Estimates, from a fitted model

# ML-estimated melting point [kelvin]; ML-estimated coefficient of thermal conductivity [W/(m K)]; ML-estimated enthalpy of formation [eV/atom]; ML-estimated θ_D [K]
KCdTeO3F, 1100 0.98 -1.7 239
ErFeIn5, 1200 28.4 -0.25 232
Ba2TaCrO6 (P21/c, no. 14), 2600 3.41 -3.1 463
FeMo2, 1900 15.1 0.05 426
TcGe6, 1000 8.6 -0.06 361
KGa0.1In8.9Co2, 790 25.2 -0.12 206
Rb1.44Li0.56TeBr6, 830 0.391 -1.1 131
Cs3NdInI9, 850 0.279 -1.5 105